Estimated by a model fitted to DFT

ML-predicted r2SCAN+rVV10 gives an orthorhombic LaRh(001)/orthorhombic HfGeTe4(010) stack (remark: this method failed a lab check: work of separation) a W_sep of 1.57 J/m². ML-predicted r2SCAN+rVV10 gives an orthorhombic Nb3B4(101)/cubic PdCu3(110) stack a W_sep of 4.2 J/m². ML-predicted r2SCAN+rVV10 gives a hexagonal nickel antimonide (10-11)/rhombohedral Ba2BiSbO6(01-12) stack (remark: this method failed a lab check: work of separation) a W_sep of 1.09 J/m². ML-predicted r2SCAN+rVV10 gives a tetragonal copper gallium telluride (110)/orthorhombic lead zirconate (100) stack a W_sep of 0.62 J/m². ML-predicted r2SCAN+rVV10 gives P63/mmc Ti2AlN(10-10) on R-3m Bi(0001) a W_sep of 1.13 J/m². ML-predicted r2SCAN+rVV10 gives a cubic MgAu(111)/cubic zirconia(111) stack (remark: this method failed a lab check: work of separation) a W_sep of 1 J/m². ML-predicted r2SCAN+rVV10 gives an orthorhombic SrSn(010)/α-BiNbO4(110) stack (remark: this method failed a lab check: work of separation) a W_sep of 1.23 J/m². ML-predicted r2SCAN+rVV10 predicts that a C15 YRh2(110)/orthorhombic YGe(010) stack has a W_sep of 3.25 J/m².